Estimated by a model fitted to DFT

[surrogate HSE06] rutile SnO2, Se_O-Ti_Sn complex (remark: shallow levels aren't counted): ε(+2/0) − E_V = 1.24 eV
[ML-HSE06] germanium, nearest-neighbor pair of an extra, interstitial N atom and a Ru_Ge substitution (remark: shallow levels aren't counted): transition level above valence band (0/-1) = 0.67 eV
[ML-HSE06] tetragonal SrTiO3, La substituting for Sr and the Cd-on-Sr substitution side by side: binding energy of the +1 complex = -0.1 eV
[ML-HSE06] zinc-blende GaP (space group F-43m), F on P's site next to Si on Ga's site (remark: shallow levels aren't counted): transition level above valence band (+2/+1) = 0.58 eV